Rough figures, taken from calculations and perturbed at random

La on Hf's site next to interstitial Cu in monoclinic HfO2 was studied in approximate HSE06, where its transition level below conduction band (+1/0) equals 3.3 eV. Within approximate HSE06, a single B atom replacing Ga with a single C atom replacing N as its nearest neighbour in wurtzite GaN (remark: B_Ga–C_N(+3) has rearranged away from the named sites) is found to have a +3/0 level relative to the VBM of 0.58 eV.